Within ML-r2SCAN+rVV10, InK3S2 (space group C2/m) is found to have a Young's modulus of 21.4 GPa. Within ML-DFT-r2SCAN, ZnCaC2O6 (space group I4/mmm) (at 300 K) is found to have a frequency below which heat is carried (90%) of 217 cm-1. Within ML-DFT-r2SCAN, HoIn3Ag3PPt5 (space group P-1) is found to have a cohesive energy of 4.52 eV/atom. VCaN3 (space group P1) was studied in ML-DFT-r2SCAN, where its predicted gap slope with log volume equals 0.59 eV.